Approximate values from a learned model for possibly hypothetical materials (not simulated directly).

Sr$_2$Au$_6$W (Fm$\bar{3}$m, #225)
functional: ML-r2SCAN
reflectance at 550 nm: 55.2 %

Sr$_3$InGa$_2$Cu$_6$Au (Pmmm, #47)
functional: ML-r2SCAN
reflectance at 450 nm: 52.1 %

Cs$_4$TlSbCl$_{12}$ (I4$_1$/amd, #141)
functional: ML-r²SCAN+rVV10
Poisson ratio: 0.277

V$_5$Cr$_{15}$O$_{32}$ (P2/m, #10)
functional: ML-r²SCAN+U
ρ: 4.98 g/cm³

RaSrMgW$_3$O$_{12}$ (C222, #21), at 300 K
functional: ML-r2SCAN
median phonon mean free path for heat conduction: 9.8 nm

Na3IrO4 (Cmmm)
functional: ML-r2SCAN
gap to the next-higher conduction band in the same spin channel: 0.04 eV

VOF3 (P41)
functional: ML-r²SCAN+U
MFA critical temperature T$_c$: 10.1 K

LaCu$_5$Si (I4/mcm, #140)
functional: ML-r2SCAN
ρ: 7.54 g/cm³

Pr$_2$VMoO$_6$ (P6$_3$mc, #186)
functional: ML-r²SCAN+U
remark: 4f moments left out
Curie-Weiss temperature θ$_{CW}$: -137 K

Sr2VO4 (Pbam), (111) surface, from the bulk band edges
functional: ML-HSE06
electron affinity χ: 1.23 eV

ScLaSe3 (P-31m), at 300 K
functional: ML-r²SCAN+rVV10
phonon thermal conductivity parallel to c: 1.74 W/(m K)

Ca$_2$WFeO$_5$ (Pnma, #62)
functional: ML-r²SCAN+U
isochoric specific heat capacity (298 K): 0.453 J/(g K)

TaNb$_8$ (I4/mmm, #139)
functional: ML-PBEsol
ρ: 9.7 g/cm³

LiPrS$_2$ (R$\bar{3}$m, #166), at 300 K
functional: ML-r2SCAN
isochoric volumetric heat capacity: 1.76 MJ/(m³ K)

ordered Ba$_{0.25}$Sr$_{0.75}$S (Cmmm, #65)
functional: ML-r²SCAN and r²SCAN+rVV10
n$_{max}$ − n$_{min}$: 0.000

Ca$_2$LuNbO$_6$ (P3m1, #156)
functional: ML-HSE06
predicted lowest direct bandgap: 5.03 eV